Calculated results with some random noise added

{"formula": "α-Al2O3", "sg": "R-3c", "case": "Zn substituting for Al beside substitutional N on the O sublattice", "xc": "approximate HSE06", "remark": "the host may rearrange around N_O–Zn_Al(+3)", "ε(+3/+2) − E_V [eV]": 1.41}
{"formula": "monoclinic ZrO2", "sg": "P21/c", "case": "Cl on O's site next to Mg on Zr's site", "xc": "approximate HSE06", "-1/-2 level, VBM-referenced [eV]": 5.51}
{"formula": "ferroelectric orthorhombic HfO2", "case": "Al substituting for Hf next to a Ti atom occupying a Hf site", "xc": "approximate HSE06", "-2/-3 thermodynamic level (from VBM) [eV]": 4.49}
{"formula": "4H-SiC", "sg": "P63mc", "case": "Al occupying one Si site immediately neighbouring the Si vacancy", "xc": "approximate HSE06", "remark": "Al_Si–v_Si(+1) can rearrange into a lower defect; Al_Si–v_Si(0) can rearrange into a lower defect; Al_Si–v_Si can rearrange into a lower defect; at or just beyond a band edge in HSE06", "+1/0 charge-state transition energy above the VBM [eV]": 0.1}
{"formula": "β-Ga2O3", "case": "nearest-neighbor pair of Fe replacing a Ga atom and a C atom occupying an O site", "xc": "approximate HSE06", "remark": "the host may rearrange around C_O–Fe_Ga(+5); C_O–Fe_Ga(+5) may not be converged", "+5/+3 thermodynamic level (from VBM) [eV]": 2.21}
{"formula": "wurtzite GaN", "case": "fluorine on the nitrogen site", "xc": "approximate HSE06", "position of the +2/0 level above the VBM [eV]": 2.56}
{"formula": "β-Si3N4", "sg": "P63/m", "case": "P_Si substitutional defect adjacent to the C_Si substitutional defect", "xc": "approximate HSE06", "0/-1 level, VBM-referenced [eV]": 3.58}
{"formula": "silicon", "case": "complex of platinum substituting for silicon and antimony substituting for silicon", "xc": "approximate HSE06", "transition level above valence band (0/-1) [eV]": 0.99}
{"formula": "α-quartz SiO2", "sg": "P3221", "case": "Cu interstitial as a nearest neighbour of Ge on the Si sublattice", "xc": "approximate HSE06", "remark": "the host may rearrange around Ge_Si–Cu_i(-1)", "ε(+1/-1) − E_V [eV]": 4.63}